Output of a DFT surrogate for possibly hypothetical materials (not calculations):

ML-HSE06 + spin-orbit coupling gives the ZnTe0.1875Se0.8125/InP heterojunction, coherently strained to (001)-oriented InP (remark: this method failed a lab check) a barrier height for electrons going from the first layer to the second layer of -0.35 eV.

ML-r²SCAN with HSE06 band edges gives an interstitial H atom (H_{i}) in AgVO3 (Cm) (remark: further charges may be stable) an E(1+/0) - E_VBM of 1.65 eV.